Machine-learning estimates, not calculations

One Li atom in an interstitial position as a nearest neighbour of Nb at a site normally held by Zn in wurtzite ZnO was studied in surrogate HSE06 (remark: shallow levels aren't counted), where its +2/+1 level relative to the VBM equals 2.51 eV.
Mobile interstitial N in charge state -1 in SiC (3C) was studied in ML-r2SCAN, where its long-range migration barrier equals 2.34 eV.
Within ML-HSE06, Ca interstitial [+2] in ZrO2 (tetragonal) is found to have a migration barrier of 2.14 eV.
The Ta_Ge-H_i pair in α-quartz GeO2 (P3121) was studied in ML-predicted HSE06, where its Fermi-level-dependent binding energy at the host's own trapped hole's level equals -0.63 eV.
The Be interstitial and substitutional B on the Si site side by side in α-quartz SiO2 (P3221) was studied in surrogate HSE06 (remark: shallow levels aren't counted), where its transition level above valence band (+1/-1) equals 6.47 eV.
Within surrogate HSE06, a nearest-neighbor pair of a Si atom occupying a La site and a Mo atom occupying a La site in rhombohedral LaAlO3 (R-3c) is found to have a neutral complex dissociation energy of 0.77 eV.
Within ML-estimated HSE06, the K-on-Ga substitution directly beside an interstitial Na atom in zinc-blende GaAs (F-43m) is found to have a binding energy (positive if they attract) (K_Ga(0) + Na_i(+1) → K_Ga–Na_i(+1)) of 0.39 eV.
An extra H atom between lattice sites with substitutional N on the O site as its nearest neighbour in rutile SnO2 was studied in ML-HSE06, where its defect-pair binding energy for N_O(+5) + H_i(+1) → N_O–H_i(+6) equals -1.22 eV.
Within ML-DFT-HSE06, a defect pair of an interstitial hydrogen atom and an interstitial vanadium atom in sinoite (disilicon dinitride oxide) is found to have a binding energy (positive if they attract) (Fermi level at mid-gap) of 1.2 eV.
Within estimated HSE06, Mg on the C sublattice paired with In substituting for C at nearest-neighbour distance in diamond (C) is found to have a reaction energy gain for In_C(+1) + Mg_C(+1) → In_C–Mg_C(+2) of 6.11 eV.
Ta on Hf's site next to interstitial Mn in ferroelectric orthorhombic HfO2 was studied in ML-predicted HSE06 (remark: shallow levels aren't counted), where its thermodynamic charge transition level (0/-1) from the valence band equals 4.78 eV.
Al on Hf's site next to As on O's site in hafnon, HfSiO4 was studied in ML-predicted HSE06 (remark: shallow levels aren't counted), where its E(+4/+2) − E_VBM equals 1.5 eV.
Within surrogate HSE06, substitutional F on the P site immediately neighbouring S substituting for P in zinc-blende GaP (remark: shallow levels aren't counted) is found to have a +3/+1 level, VBM-referenced of 0.54 eV.
A nearest-neighbor pair of an extra, interstitial chromium atom and magnesium on the titanium site in rutile (TiO2) was studied in ML-estimated HSE06, where its binding energy (attraction positive) for Mg_Ti(-1) + Cr_i(+3) → Mg_Ti–Cr_i(+2) equals 0.71 eV.
Within ML-predicted HSE06, the Ba-on-B substitution next to Li occupying one B site in hexagonal BN is found to have a binding energy for all-neutral constituents of 3.2 eV.
Within surrogate HSE06, Ni replacing a Ga atom beside Mn replacing a Ga atom in wurtzite GaN is found to have a binding energy (positive if they attract) (between neutral defects) of 0.56 eV.
The Mn_La substitutional defect adjacent to the C-on-La substitution in hexagonal La2O3 was studied in ML-HSE06, where its defect-pair binding energy for C_La(-5) + Mn_La(-2) → C_La–Mn_La(-7) equals -0.42 eV.
Within surrogate HSE06, the +3 state of mobile interstitial Mn in θ-Al2O3 is found to have an activation energy for migration of 0.91 eV.
A complex of one As atom in place of a host In atom and a vacancy left by a missing Zn atom at nearest-neighbour separation in InGaZnO4 (P2/m) (an ordered alloy) was studied in ML-predicted HSE06, where its binding energy at E_F = the conduction band's bottom equals 0.62 eV.
Within ML-predicted HSE06, C in place of one O atom paired with a K atom at an interstitial site in monoclinic Ga2O3 is found to have a fixed-charge binding energy for C_O(0) + K_i(+1) → C_O–K_i(+1) of 0.06 eV.
Within ML-predicted HSE06, a Be interstitial beside substitutional As on the N sublattice in wurtzite AlN (P63mc) (remark: shallow levels aren't counted) is found to have a transition level below conduction band (+4/+2) of 5.49 eV.
Sn on the Ce sublattice and a single Zn atom replacing Ce side by side in cubic CeO2 was studied in ML-predicted HSE06, where its pair binding energy at total charge 0 equals 0.54 eV.
Within ML-HSE06, the Fe_Ti-Zr_Sr complex in tetragonal SrTiO3 (I4/mcm) is found to have a binding energy (positive if they attract) (Fermi level at the host's own trapped hole's level) of 0.01 eV.
Within ML-estimated HSE06, the nearest-neighbour pair of a single Cd atom replacing Zr and Lu on the Zr sublattice in HfZrO4 (Pc) (an ordered alloy) is found to have a charge-conserving binding energy for Cd_Zr(+1) + Lu_Zr(0) → Cd_Zr–Lu_Zr(+1) of 0.7 eV.